MgS/Al0.1875Ga0.8125As0.5Sb0.5 on InP(001) by ML-HSE06 + SOC (remark: this method failed a lab check) -> Ev(MgS) - Ev(Al0.1875Ga0.8125As0.5Sb0.5) -2.4 eV
In0.125Al0.8125Ga0.0625As0.4375P0.5625–GaP heterointerface on a (001) GaAs0.125P0.875 substrate by ML-HSE06 + SOC (remark: this method failed a lab check) -> Ev(In0.125Al0.8125Ga0.0625As0.4375P0.5625) - Ev(GaP) -0.1 eV
In0.25Ga0.75As0.3125P0.6875–In0.625Al0.375P heterointerface on a (110) GaAs substrate by ML-HSE06 + SOC (remark: this method failed a lab check) -> Ev(In0.25Ga0.75As0.3125P0.6875) - Ev(In0.625Al0.375P) 0.3 eV
Si–In0.5Ga0.5As0.125P0.875 heterointerface on a (001) GaAs substrate by ML-HSE06 + SOC (remark: this method failed a lab check) -> Ev(Si) - Ev(In0.5Ga0.5As0.125P0.875) 0.2 eV
Al0.5Ga0.5N–In0.125Al0.8125Ga0.0625N heterointerface on a (0001) AlN substrate by ML-HSE06 + SOC (remark: this method failed a lab check) -> Ev(Al0.5Ga0.5N) - Ev(In0.125Al0.8125Ga0.0625N) 0.0 eV
MgS/In0.3125Ga0.6875P on In0.125Ga0.875As(001) by ML-HSE06 + SOC (remark: this method failed a lab check) -> Ev(MgS) - Ev(In0.3125Ga0.6875P) -2.1 eV
Si0.25Ge0.75–Si0.1875Ge0.8125 heterointerface on a (001) AlAs0.875P0.125 substrate by ML-HSE06 + SOC (remark: this method failed a lab check) -> Ev(Si0.25Ge0.75) - Ev(Si0.1875Ge0.8125) -0.1 eV
MgS0.8125Se0.1875–Zn0.3125Mg0.6875Te heterointerface on a (001) MgSe substrate by ML-HSE06 + SOC (remark: this method failed a lab check) -> Ev(MgS0.8125Se0.1875) - Ev(Zn0.3125Mg0.6875Te) -1.8 eV
In0.75Al0.25As/Al0.375Ga0.625As on InP(001) by ML-HSE06 + SOC (remark: this method failed a lab check) -> Ev(In0.75Al0.25As) - Ev(Al0.375Ga0.625As) 0.0 eV
Zn0.3125Cd0.6875Se–In0.5Al0.5As heterointerface on a (001) In0.875Al0.125As substrate by ML-HSE06 + SOC (remark: this method failed a lab check) -> Ev(Zn0.3125Cd0.6875Se) - Ev(In0.5Al0.5As) -0.6 eV
In0.25Al0.5625Ga0.1875As–CdSe heterointerface on a (110) In0.3125Al0.25Ga0.4375As substrate by ML-HSE06 + SOC (remark: this method failed a lab check) -> Ev(In0.25Al0.5625Ga0.1875As) - Ev(CdSe) 0.4 eV
GaAs0.1875Sb0.8125/MgSe on InP(001) by ML-HSE06 + SOC (remark: this method failed a lab check) -> Ev(GaAs0.1875Sb0.8125) - Ev(MgSe) 2.5 eV
In0.1875Ga0.8125As0.0625Sb0.9375–AlSb heterointerface on a (001) GaSb substrate by ML-HSE06 + SOC (remark: this method failed a lab check) -> Ev(In0.1875Ga0.8125As0.0625Sb0.9375) - Ev(AlSb) 0.5 eV
Si0.0625Ge0.9375–Si0.53125Ge0.46875 heterointerface on a (001) Ge substrate by ML-HSE06 + SOC (remark: this method failed a lab check) -> Ev(Si0.0625Ge0.9375) - Ev(Si0.53125Ge0.46875) 0.3 eV
In0.1875Ga0.8125Sb/In0.375Al0.1875Ga0.4375Sb on GaP(001) by ML-HSE06 + SOC (remark: this method failed a lab check) -> Ev(In0.1875Ga0.8125Sb) - Ev(In0.375Al0.1875Ga0.4375Sb) 0.1 eV
InAs–In0.6875Al0.25Ga0.0625As0.9375P0.0625 heterointerface on a (110) GaSb substrate by ML-HSE06 + SOC (remark: this method failed a lab check) -> Ev(InAs) - Ev(In0.6875Al0.25Ga0.0625As0.9375P0.0625) 0.0 eV
AlAs–In0.8125Ga0.1875As0.6875P0.3125 heterointerface on a (001) GaP substrate by ML-HSE06 + SOC (remark: this method failed a lab check) -> Ev(AlAs) - Ev(In0.8125Ga0.1875As0.6875P0.3125) -0.7 eV
InAs–Al0.5Ga0.5As0.4375Sb0.5625 heterointerface on a (001) InAs substrate by ML-HSE06 + SOC (remark: this method failed a lab check) -> Ev(InAs) - Ev(Al0.5Ga0.5As0.4375Sb0.5625) -0.3 eV
In0.375Ga0.625P/GaAs0.75P0.25 on AlAs0.5625P0.4375(001) by ML-HSE06 + SOC (remark: this method failed a lab check) -> Ev(In0.375Ga0.625P) - Ev(GaAs0.75P0.25) -0.4 eV
In0.3125Ga0.6875As0.5P0.5–GaAs0.6875P0.3125 heterointerface on a (001) InP substrate by ML-HSE06 + SOC (remark: this method failed a lab check) -> Ev(In0.3125Ga0.6875As0.5P0.5) - Ev(GaAs0.6875P0.3125) -0.2 eV
AlSb–InAs0.4375P0.5625 heterointerface on a (001) GaSb substrate by ML-HSE06 + SOC (remark: this method failed a lab check) -> Ev(AlSb) - Ev(InAs0.4375P0.5625) 0.3 eV
Si0.4375Ge0.5625–Si0.125Ge0.875 heterointerface on a (110) GaAs substrate by ML-HSE06 + SOC (remark: this method failed a lab check) -> Ev(Si0.4375Ge0.5625) - Ev(Si0.125Ge0.875) -0.2 eV
GaAs0.25Sb0.75/GaAs0.875Sb0.125 on In0.1875Al0.8125As(001) by ML-HSE06 + SOC (remark: this method failed a lab check) -> Ev(GaAs0.25Sb0.75) - Ev(GaAs0.875Sb0.125) 0.6 eV
GaAs0.875P0.125–ZnSe0.6875Te0.3125 heterointerface on a (001) AlAs0.875P0.125 substrate by ML-HSE06 + SOC (remark: this method failed a lab check) -> Ev(GaAs0.875P0.125) - Ev(ZnSe0.6875Te0.3125) 0.3 eV
GaAs0.9375P0.0625–AlAs heterointerface on a (110) GaAs substrate by ML-HSE06 + SOC (remark: this method failed a lab check) -> Ev(GaAs0.9375P0.0625) - Ev(AlAs) 0.6 eV
ZnTe–Al0.6875Ga0.3125Sb heterointerface on a (001) In0.3125Ga0.6875Sb substrate by ML-HSE06 + SOC (remark: this method failed a lab check) -> Ev(ZnTe) - Ev(Al0.6875Ga0.3125Sb) -0.4 eV
GaAs0.25Sb0.75–In0.1875Al0.8125As0.6875Sb0.3125 heterointerface on a (001) In0.125Ga0.875As substrate by ML-HSE06 + SOC (remark: this method failed a lab check) -> Ev(GaAs0.25Sb0.75) - Ev(In0.1875Al0.8125As0.6875Sb0.3125) 0.8 eV
In0.375Al0.375Ga0.25P0.9375Sb0.0625–In0.3125Ga0.6875As heterointerface on a (110) InP substrate by ML-HSE06 + SOC (remark: this method failed a lab check) -> Ev(In0.375Al0.375Ga0.25P0.9375Sb0.0625) - Ev(In0.3125Ga0.6875As) -0.3 eV
In0.25Al0.75As0.25P0.75/Si0.15625Zn0.84375 on Si0.3125Ge0.6875(001) by ML-HSE06 + SOC (remark: this method failed a lab check) -> Ev(In0.25Al0.75As0.25P0.75) - Ev(Si0.15625Zn0.84375) -0.6 eV
Al0.3125Ga0.6875As/GaAs0.75Sb0.25 on GaAs(001) by ML-HSE06 + SOC (remark: this method failed a lab check) -> Ev(Al0.3125Ga0.6875As) - Ev(GaAs0.75Sb0.25) -0.6 eV
Al0.375Ga0.625As0.1875Sb0.8125/In0.0625Ga0.9375Sb on GaSb(001) by ML-HSE06 + SOC (remark: this method failed a lab check) -> Ev(Al0.375Ga0.625As0.1875Sb0.8125) - Ev(In0.0625Ga0.9375Sb) -0.2 eV
AlAs0.1875P0.8125–Al0.5625Ga0.4375As0.1875P0.8125 heterointerface on a (110) GaAs0.75P0.25 substrate by ML-HSE06 + SOC (remark: this method failed a lab check) -> Ev(AlAs0.1875P0.8125) - Ev(Al0.5625Ga0.4375As0.1875P0.8125) -0.3 eV